Approximate values from a learned model for real and hypothetical materials:

- Mg8CuSbAu4 (C2/m, no. 12): ML-r2SCAN imaginary relative permittivity (2nk) at 633 nm 19